tetragonal ScOCl (scandium oxychloride) [P4/nmm, no. 129], (001) slab
functional: ML-r2SCAN+D4
ionization potential (IP): 8.27 eV

monoclinic HgCdP4 [Pc, no. 7], (100) slab
functional: ML-DFT (r2SCAN)
ionization potential (IP): 4.95 eV

Hg3MoN4 [Pmn21], (010) surface
functional: ML-DFT (r2SCAN)
ionization potential (IP): 5.29 eV

monoclinic NaPO3 (sodium metaphosphate) [C2/c, no. 15], (001) slab
functional: ML-DFT (r2SCAN)
ionization potential (IP): 7.15 eV

rhombohedral As2Mg3 [R-3m, no. 166], (0001) slab
functional: ML-r2SCAN+D4
ionization potential (IP): 4.03 eV

ZnAl2Ta2O9 [Fdd2], (010) surface
functional: ML-DFT (r2SCAN)
ionization potential (IP): 7.44 eV

monoclinic HfSnS4 [C2/m, no. 12], (110) slab
functional: ML-DFT (r2SCAN)
ionization potential (IP): 6.47 eV

monoclinic ZnNiGe2O6 [C2/c, no. 15], (40-1) slab
functional: ML-DFT (r2SCAN)
ionization potential (IP): 6.75 eV

triclinic Sr4Pd4O11 [P1, no. 1], (011) slab
functional: ML-DFT (r2SCAN)
ionization potential (IP): 4.19 eV

rhombohedral Sr3Ca2UO10 [R-3, no. 148], (2-1-16) slab
functional: ML-DFT (r2SCAN)
ionization potential (IP): 4.89 eV

tetragonal Zn3CoAl8O16 [P-4m2, no. 115], (210) slab
functional: ML-r2SCAN+U+rVV10
ionization potential (IP): 5.54 eV

orthorhombic YGaAs2 [Pna2_1, no. 33], (320) slab
functional: ML-DFT (r2SCAN)
ionization potential (IP): 4.56 eV

hexagonal Li3BSe3 [P6_3/m, no. 176], (11-20) slab
functional: ML-DFT (r2SCAN)
ionization potential (IP): 5.33 eV

monoclinic ScBi3O6 [P2/c, no. 13], (111) slab
functional: ML-DFT (r2SCAN)
ionization potential (IP): 5.09 eV

cubic Ga2Ge2O7 [Fd-3m, no. 227], (110) slab
functional: ML-DFT (r2SCAN)
ionization potential (IP): 7.17 eV

Na4MgGe2S6 [C2], (11-1) surface
functional: ML-DFT (r2SCAN)
ionization potential (IP): 5.09 eV

Ti3Si7O20 [Cmmm], (201) surface
functional: ML-DFT (r2SCAN)
ionization potential (IP): 7.51 eV

trigonal FeSn2(CN)6 [P-3, no. 147], (0001) slab
functional: ML-r2SCAN+rVV10
ionization potential (IP): 6.36 eV

rhombohedral Sr3B2S6 [R-3c, no. 167], (0001) slab
functional: ML-DFT (r2SCAN)
ionization potential (IP): 5.55 eV

orthorhombic CdSiN2 [Pna2_1, no. 33], (100) slab
functional: ML-DFT (r2SCAN)
ionization potential (IP): 5.16 eV

rhombohedral MgZnGa2AlSb3S2 [R3m, no. 160], (01-12) slab
functional: ML-DFT (r2SCAN)
ionization potential (IP): 4.95 eV

monoclinic PbNbO3F [P2_1/c, no. 14], (100) slab
functional: ML-r2SCAN+rVV10
ionization potential (IP): 6.60 eV

cubic silver tantalate, (221) slab
functional: ML-DFT (r2SCAN)
ionization potential (IP): 6.32 eV

cubic Sr8BiRh7F40 [I-43m, no. 217], (100) slab
functional: ML-DFT (r2SCAN)
ionization potential (IP): 5.96 eV